Calculated results with some random noise added

With approximate HSE06, we obtain for substitutional La on the Zr sublattice next to a La atom occupying a Zr site in zircon, ZrSiO4 a position of the -1/-2 level above the VBM of 0.43 eV.